Input parameters for ReAg2I6: ML-estimated refractive index n = 2.57
Input parameters for Li2 O3 Os1: ML-estimated compression modulus = 100 GPa
Input parameters for Ge1 Mg1 Na2 S4: ML-estimated fundamental band gap = 3.56 eV
Input parameters for Zr2.47Ni2Sn0.53: ML-estimated shear modulus = 52 GPa